Learned estimates of DFT results.

crystal  theory  remark  hole barrier from the first layer into the second [eV]
GaN/InAlN (In content 18.75%) interface (substrate: Al0.375Ga0.625N(10−10))  ML-HSE06 + spin-orbit coupling  this method failed a lab check  0.35
MgSe/Al0.4375Ga0.5625As0.0625Sb0.9375 interface (substrate: GaSb(001))  ML-HSE06 + spin-orbit coupling  this method failed a lab check  -2.16
In0.8125Ga0.1875As/AlAs on GaAs(110)  ML-HSE06 + spin-orbit coupling  this method failed a lab check  0.90
InAs/InGaAs (In content 81.25%) interface (substrate: InP(110))  ML-HSE06 + spin-orbit coupling  this method failed a lab check  0.07
GaAsSb (Sb content 62.5%)/AlAsSb (Sb content 62.5%) interface (substrate: Al0.1875Ga0.8125As(001))  ML-HSE06 + spin-orbit coupling  this method failed a lab check  0.45
ZnCdSe (Zn content 12.5%)/HgMgS (Hg content 68.75%) interface (substrate: InP(110))  ML-HSE06 + spin-orbit coupling  this method failed a lab check  0.35
InGaAs (In content 68.75%)/ZnSeTe (Te content 87.5%) interface (substrate: InP(001))  ML-HSE06 + spin-orbit coupling  this method failed a lab check  0.04
InAlAs (In content 68.75%)/AlSb interface (substrate: GaSb(001))  ML-HSE06 + spin-orbit coupling  this method failed a lab check  -0.27
InP/Zn0.4375Cd0.1875Mg0.375Se0.5625Te0.4375 interface (substrate: GaAs(001))  ML-HSE06 + spin-orbit coupling  this method failed a lab check  0.03
MgSTe (Te content 6.25%)/InAsP (P content 75%) interface (substrate: GaAs(001))  ML-HSE06 + spin-orbit coupling  this method failed a lab check  -1.56
AlGaP (Al content 50%)/AlGaAs (Al content 43.75%) interface (substrate: GaAs(001))  ML-HSE06 + spin-orbit coupling  this method failed a lab check  -0.36
GaP/Zn0.625Cd0.375S0.8125Se0.1875 interface (substrate: ZnSe(110))  ML-HSE06 + spin-orbit coupling  this method failed a lab check  0.99
In0.1875Ga0.8125As0.25Sb0.75/AlGaSb (Al content 56.25%) interface (substrate: InP(001))  ML-HSE06 + spin-orbit coupling  this method failed a lab check  0.11
InAlP (In content 62.5%)/AlAsSb (Sb content 12.5%) interface (substrate: In0.125Al0.875Sb(001))  ML-HSE06 + spin-orbit coupling  this method failed a lab check  -0.22
In0.625Al0.0625Ga0.3125As/AlPSb (Sb content 50%) interface (substrate: InP(001))  ML-HSE06 + spin-orbit coupling  this method failed a lab check  0.10
AlAsP (P content 6.25%)/GaAsSb (Sb content 18.75%) interface (substrate: InP(001))  ML-HSE06 + spin-orbit coupling  this method failed a lab check  -0.71